# Estimates from a network trained on simulations for possibly hypothetical materials (not first-principles results)

According to ML-r2SCAN meta-GGA, La4Y8Al3GaN4 (Immm) has an estimated VBM–CBM gap of 0.00 eV.
At the ML-r2SCAN+rVV10 level, a-Zn85Ge5Se10 (remark: a learned potential made the glass) shows a modulus of elasticity in tension of 63 GPa.